monoclinic Y$_{2}$WN$_{4}$ [P2$_{1}$/c, #14], $\mathrm{Y_{i}}$ center by ML-HSE06 (remark: further charges may be stable) -> acceptor ionization energy (0/-1) 2.98 eV
silicon(111) with an AuSn overlayer by ML-r2SCAN -> areal energy density of the interface 0.60 J m-2
amorphous Al$_{2}$O$_{3}$-Ta$_{2}$O$_{5}$ (molar ratio 61:39) by ML-r2SCAN (remark: a learned potential made the glass) -> dielectric constant κ (static) 11.8
Fm-3m copper(111)/Fd-3m cobalt aluminate (110) interface by ML-r²SCAN+rVV10 (remark: this method failed a lab check) -> work per unit area to separate the interface into two free surfaces 1.20 J m-2